Machine-learning estimates, not calculations

Pm-3m ScPd3(111) on Pm-3m TaIr3(111)
functional: ML-predicted r2SCAN+rVV10
ideal work of separation: 4.9 J m-2